Calculated results with some random noise added

According to approximate HSE06, Al occupying one Hf site in the first coordination shell of the Ta-on-Hf substitution in ferroelectric orthorhombic HfO2 (remark: some electrons of Al_Hf–Ta_Hf(-5) may be the host's own; Al_Hf–Ta_Hf(-5) may not be converged; some electrons of Al_Hf–Ta_Hf(-6) may be the host's own; Al_Hf–Ta_Hf(-6) may not be converged) has a -5/-6 charge-state transition energy above the VBM of 6.11 eV.

According to approximate HSE06, substitutional C on the O sublattice paired with substitutional Si on the Al sublattice in alpha-Al2O3 in R-3c (remark: the host may rearrange around C_O–Si_Al(+7); C_O–Si_Al(+7) may not be converged; C_O–Si_Al(+5) has rearranged away from the named sites; C_O–Si_Al(+5) may not be converged; the host may rearrange around C_O–Si_Al(+5)) has a (+7/+5) level measured from the valence band maximum of 0.27 eV.